# Machine-learning estimates for materials that may not exist

We ran ML-r²SCAN with HSE06 band edges on a film of Ir on AlGaN2(000-1) (remark: this method failed a lab check) and found that its ΦBn is 1.97 eV.

When a neutral Ba-site vacancy in monoclinic BaSi7N10 (Pc, No. 7) (Ba-rich growth conditions) is calculated with ML-r²SCAN, the defect formation energy is 8.44 eV.

We ran ML-r²SCAN+rVV10 with HSE06 band edges on Y(0001)/1L GaSe (remark: this method failed a lab check) and found that its ΦBn is 1.60 eV.

We ran ML-r²SCAN+rVV10 on a Pnma SrCaSi(001)/P63/mmc WSe2(0001) stack (remark: this method failed a lab check) and found that its work of separation (WoS) is 0.55 J/m².